Output of a DFT surrogate (not calculations).

ML-DFT-r2SCAN run on Cs3AlV2O8 [#164] finished: magnetization = 0.01 T
ML-DFT-r2SCAN run on Sc4ZnRh2Bi [P-6m2] finished: ωp,min = 2.3 eV
ML-DFT-r2SCAN run on Sr2Pd4AgTi3 [#115] finished: bulk resistivity times mean free path along the axis where the product is largest = 33 ×10⁻¹⁶ Ω m²
ML-r2SCAN+U run on Ca4Cu2O7 [#5], at 300 K finished: wavenumber below which vibrational modes carry 50% of the heat current = 71 cm⁻¹
ML-DFT-r2SCAN run on FrRb3Mg2Pb2 [#6] finished: formation energy per atom including spin-orbit coupling = -0.2 eV/atom
ML-DFT-r2SCAN run on La3Al18AgPt [#115] finished: stiffness matrix element C66 = 46 GPa
ML-DFT-r2SCAN run on ScCS [#14], at 300 K finished: specific-heat-weighted anharmonic phonon linewidth in percent of frequency = 1.3
ML-DFT-r2SCAN run on Ba3ThB24 [P4/mmm] finished: average acoustic velocity = 5.8 km/s